Ba₃Te₂Se (P-3m1, #164), at T = 300 K by ML-r2SCAN+rVV10 => heat capacity weighted anharmonic linewidth percent of frequency 0.99